Estimated by a model fitted to DFT

GaN, Hf_Ga–W_Ga complex / ML-predicted HSE06 hybrid DFT / association energy ((Hf_Ga-W_Ga)^3+ from Hf_Ga^1+ + W_Ga^2+, > 0 is attractive): -0.77 eV
AlN, Fe_Al–Hf_Al complex / estimated HSE06 hybrid DFT / association energy ((Fe_Al-Hf_Al)^0 from Fe_Al^1- + Hf_Al^1+, > 0 is attractive): 0.87 eV
4H-SiC, Sc_C–Fe_i complex / ML-HSE06 hybrid DFT / association energy (Fermi energy at the conduction band edge, > 0 is attractive): 0.63 eV
β-Ga2O3 in C2/m, Al_Ga–N_O complex / estimated HSE06 hybrid DFT / association energy (Fermi level at the host's own trapped hole's level, > 0 is attractive): -0.53 eV
α-Al2O3 in R-3c, Si_Al–W_Al complex / ML-HSE06 hybrid DFT / association energy ((Si_Al-W_Al)^3- from Si_Al^1- + W_Al^2-, > 0 is attractive): 1.04 eV
alpha-quartz SiO2 in P3221, P_Si–Na_i complex / ML-predicted HSE06 hybrid DFT / association energy ((P_Si-Na_i)^2+ from P_Si^1+ + Na_i^1+, > 0 is attractive): -1.29 eV
monoclinic HfO2 in P21/c, Nb_Hf–Li_i complex / ML-predicted HSE06 hybrid DFT / association energy ((Nb_Hf-Li_i)^2- from Nb_Hf^1- + Li_i^1-, > 0 is attractive): 0.12 eV
tetragonal TiSrO3, La_Ti–Cl_i complex / ML-HSE06 hybrid DFT / association energy (Fermi level at the host's own trapped hole's level, > 0 is attractive): 0.46 eV
rutile GeO2, selenium–vacancy pair moving on the oxygen sublattice, q=+2 / surrogate r2SCAN meta-GGA / migration barrier: 3.08 eV
sinoite (Si2N2O), As_O–Nb_Si complex / surrogate HSE06 hybrid DFT (remark: shallow levels aren't counted) / charge-state transition level (1+/0) referenced to the VBM: 1.65 eV
2H-WSe2, Mg_W–Nb_W complex / ML-HSE06 hybrid DFT / association energy (neutral defects, > 0 is attractive): 0.48 eV
Y2O3 in Ia-3, P migration by the interstitial mechanism, bixbyite, charge +3 / estimated HSE06 hybrid DFT / migration barrier: 1.9 eV
h-BN, V_B–Li_i complex / estimated HSE06 hybrid DFT (remark: shallow levels aren't counted) / charge-state transition level (1-/2-) referenced to the VBM: 3.44 eV
hexagonal La2O3, Zr_i migration, q=+4 / ML-estimated r2SCAN meta-GGA / migration barrier: 1.83 eV
MgO, Sc_Mg–Co_i complex / ML-HSE06 hybrid DFT (remark: shallow levels aren't counted) / charge-state transition level (3+/2+) referenced to the VBM: 2.46 eV
C in Fd-3m, Sc_C–O_i complex / ML-estimated HSE06 hybrid DFT (remark: shallow levels aren't counted) / charge-state transition level (1-/3-) referenced to the VBM: 4.84 eV